Compound, Space group, System, Functional, Estimated surface band gap [eV]
monoclinic CuAgSeO₃, P2₁/m, (101̄) slab, ML-DFT (r2SCAN), 1.00